Estimates, from a fitted model

For each compound: ML-estimated linear thermal expansion coefficient [10⁻⁶/K]; ML-estimated heat of formation [eV atom⁻¹]; ML-estimated volume per atom [Å³/atom]; ML-estimated rigidity modulus [GPa]
TlMg2O2: 16 -2.11 13.99 42.9
Pd0.9977Au0.0023: 12 -0.02 14.90 45.7
Rb4Ag17As3S18: 23 -0.37 23.0 11.3
EuLuO3: 7.9 -3.71 13.89 73
MgSi0.9Sn0.1N2: 4.5 -1.30 10.98 102
Cu6Si5: 14 -0.05 13.64 58
K6Tl2B3O6F5: 26 -2.46 16.61 12.8
Zr3(BiO3)4: 7.4 -2.43 14.13 53